Properties predicted by machine learning (not calculations).

When ScFe2 on InP(001) is calculated with ML-DFT-r2SCAN, the interface energy is 0.05 J/m².
When ZrGa2 on AlN(000-1) is calculated with ML-DFT-r2SCAN, the interface energy is 2.12 J/m².
We ran ML-DFT-r2SCAN on TaNi3 on a CdSe(000-1) substrate and found that its interface energy is 1.09 J/m².
We ran ML-DFT-r2SCAN on ZrNi on an AlGaN2(000-1) substrate and found that its interface energy is -0.38 J/m².
When Ta2C on a CdTe(110) substrate is calculated with ML-DFT-r2SCAN, the interface energy is 1.48 J/m².
When MoB on a GaN(10-10) substrate is calculated with ML-DFT-r2SCAN, the interface energy is 2.42 J/m².
We ran ML-DFT-r2SCAN on Sn on a 6H-SiC(000-1) substrate and found that its interface energy is 1.59 J/m².
When Pt5Ga3 on a Cd2SeTe(001) substrate is calculated with ML-DFT-r2SCAN, the interface energy is 0.74 J/m².